Output of a DFT surrogate for materials that may not exist (not calculations).

P63/mmc Tm(10-10) on Fm-3m MgO(100) was studied in ML-r2SCAN+rVV10 (remark: this method failed a lab check), where its work of separation per unit area equals 0.96 J/m2.
the tetragonal CoGa₃(001)/cubic Ge(100) interface was studied in ML-r2SCAN+rVV10 (remark: this method failed a lab check), where its work of separation per unit area equals 2.20 J/m2.